Estimates, from a fitted model

For each compound: ML-estimated fundamental gap [electron volts]; ML-estimated Debye temperature [K]; ML-estimated volume per atom [Å³/atom]
AlSnAgS4 | 2.32 250 23.0
Cu0.05Ti0.95Zr0.05S2 | 0.61 340 19.22
Be7GeN6 (space group Pbcn, orthorhombic) | 4.29 1100 7.65
Ga0.5Bi1.5O3 | 2.88 270 15.08
MgIn4P4S | 1.67 290 25.0
DyV0.2As0.8O4 | 3.94 430 13.14
CsCeGeS4 (space group P212121, orthorhombic) | 2.69 210 28.1
Pr2NCl2.94F0.06 | 3.75 250 23.4